Machine-learning estimates, not calculations

Crystal	Theory	Remark	Work of separation [J/m²]
cubic MgPd (110)/β-Mo2N (101) junction	ML-estimated r2SCAN+rVV10	-	3.26
monoclinic Ta2Se3 (10-1)/pyrochlore Bi2Ir2O7 (100) junction	ML-estimated r2SCAN+rVV10	-	0.77
fcc Cu (110)/rhombohedral RbTmS2 (10-14) junction	ML-estimated r2SCAN+rVV10	this method failed a lab check: work of separation	1.19
tetragonal Y2BiO2 (001)/tetragonal BaTiO3 (100) junction	ML-estimated r2SCAN+rVV10	this method failed a lab check: work of separation	2.79
antiperovskite Ti3InN (100)/cubic InP (100) junction	ML-estimated r2SCAN+rVV10	this method failed a lab check: work of separation	3.39
R-3m PtCoO2(01-12) on Fdd2 Au2O3(110)	ML-estimated r2SCAN+rVV10	this method failed a lab check: work of separation	1.81
Ruddlesden-Popper Ca3Ti2O7 (100)/cubic CuCl (100) junction	ML-estimated r2SCAN+rVV10	-	0.96
cubic LaZn (110)/hexagonal ZnO (11-20) junction	ML-estimated r2SCAN+rVV10	this method failed a lab check: work of separation	2.07
orthorhombic Pd3S (110)/tetragonal FeNi (001) junction	ML-estimated r2SCAN+rVV10	-	3.75
hexagonal MgTe (10-10)/trigonal HfSe2 (0001) junction	ML-estimated r2SCAN+rVV10	-	0.22
fcc Co (100)/cubic Ir3Ge7 (100) junction	ML-estimated r2SCAN+rVV10	-	3.19
orthorhombic HfSi (001)/A15 Nb3Au (110) junction	ML-estimated r2SCAN+rVV10	-	3.74
fcc Au (100)/tetragonal AlInP2 (001) [zincblende (100)] junction	ML-estimated r2SCAN+rVV10	this method failed a lab check: work of separation	1.5
rutile IrO2 (101)/tetragonal CoSn2 (110) junction	ML-estimated r2SCAN+rVV10	-	2.39
tetragonal Ni3P (110)/cubic CsBr (110) junction	ML-estimated r2SCAN+rVV10	this method failed a lab check: work of separation	0.53
Pm-3m TbMg(100) on P63/mmc Pr(0001)	ML-estimated r2SCAN+rVV10	-	1.94